Machine-learning estimates, not calculations

[ML-predicted HSE06] tetragonal SrTiO3, Fe_i–W_Sr center (remark: shallow levels aren't counted): transition level above valence band (+5/+4) = 1.71 eV
[ML-predicted HSE06] cubic CaF2, V_F–Be_Ca center (remark: shallow levels aren't counted): transition level above valence band (+1/0) = 7.62 eV
[estimated HSE06] anatase TiO2, N_i–C_O center (remark: shallow levels aren't counted): transition level above valence band (+1/0) = 3.42 eV
[estimated HSE06] B3 AlAs, V_Al–Mg_Al center (remark: shallow levels aren't counted): transition level above valence band (-3/-4) = 1.96 eV
[ML-HSE06] HfZrO4 [Pc], Mg on Zr's site next to Si on O's site, an ordered alloy (remark: shallow levels aren't counted): transition level above valence band (0/-2) = 3.58 eV
[ML-estimated HSE06] tetragonal rutile SnO2, Ni_i–Ta_Sn center (remark: shallow levels aren't counted): transition level above valence band (+3/+2) = 1.58 eV
[estimated HSE06] monoclinic ZrO2 [P2_1/c], Ti_Zr–In_Zr center (remark: shallow levels aren't counted): transition level above valence band (+1/0) = 0.49 eV
[estimated HSE06] diamond-cubic Ge [Fd-3m], Sb on Ge's site next to interstitial Na (remark: shallow levels aren't counted): transition level above valence band (+2/0) = 0.62 eV
[ML-estimated HSE06] molybdenite (MoS2) [P6_3/mmc], Li_Mo–Al_Mo center (remark: shallow levels aren't counted): transition level above valence band (-1/-2) = 0.49 eV
[ML-estimated HSE06] monoclinic HfO2 [P2_1/c], Co_i–V_Hf center (remark: shallow levels aren't counted): transition level above valence band (-3/-4) = 5.2 eV
[ML-estimated HSE06] zinc blende SiC, V_Si–Sn_Si center (remark: shallow levels aren't counted): transition level above valence band (+1/0) = 0.12 eV
[ML-predicted HSE06] zinc blende GaSb [F-43m], Zn_Ga–Cu_Ga center (remark: shallow levels aren't counted): transition level above valence band (-1/-2) = 0.26 eV